Estimates for ideal, clean interfaces

## Pm$\bar{3}$m LaPd$_{3}$(110) deposited on P$\bar{4}$m2 AlInP$_{2}$(100) [zincblende (110)]
ML-r2SCAN+rVV10 results
remark: this method failed a lab check: work of separation
work of separation: 2.5 J/m²

## Im-3m Ta(110) on Pnma LaScO3(100)
ML-r2SCAN+rVV10 results
remark: this method failed a lab check: work of separation
work of separation: 2.1 J/m²

## P4$_{2}$/mnm MoO$_{2}$(100) deposited on P2$_{1}$2$_{1}$2$_{1}$ GeF$_{2}$(100)
ML-r2SCAN+rVV10 results
remark: this method failed a lab check: work of separation
work of separation: 0.4 J/m²

## Pm$\bar{3}$m FeNi$_{3}$(110) deposited on Fm$\bar{3}$m Rb$_{2}$PbCl$_{6}$(110)
ML-r2SCAN+rVV10 results
remark: this method failed a lab check: work of separation
work of separation: 1.7 J/m²

## P$\bar{4}$m2 HgCdTe$_{2}$(100) [zincblende (110)] deposited on P$\bar{3}$m1 Er$_{2}$O$_{2}$Se(01$\bar{1}$1)
ML-r2SCAN+rVV10 results
work of separation: 0.3 J/m²

## P4/mbm Ta$_{3}$B$_{2}$(100) deposited on Pnnm PtGe$_{2}$(110)
ML-r2SCAN+rVV10 results
work of separation: 3.4 J/m²

## Ta(110)/Ti-terminated orthorhombic perovskite-type CaTiO$_{3}$(010) stack
ML-r2SCAN+rVV10 results
remark: this method failed a lab check: a work of adhesion's change between two substrates
work of separation: 2.6 J/m²

## Ni(111)/tugarinovite-type WO$_{2}$(100) stack
ML-r2SCAN+rVV10 results
remark: this method has passed no lab check, and failed one on pairs that react
work of separation: 2.3 J/m²